Predictions of a model fitted to DFT (not calculations):

ML-r²SCAN+rVV10 with HSE06 band edges run on interface between Ir(111) and sinoite-structured Si2N2O(110) finished: n-type barrier height = 4.6 eV
ML-r²SCAN+rVV10 with HSE06 band edges run on interface between Mo(110) and rhombohedral oxyfluoride-structured YOF(0001) finished: n-type barrier height = 2.6 eV
ML-r²SCAN+rVV10 with HSE06 band edges run on interface between CuPd(110) and zircon-structured ZrSiO4(100) finished: n-type barrier height = 2.3 eV
ML-r²SCAN+rVV10 with HSE06 band edges run on interface between V(110) and berlinite-structured GaPO4(01−12) finished: n-type barrier height = 2.3 eV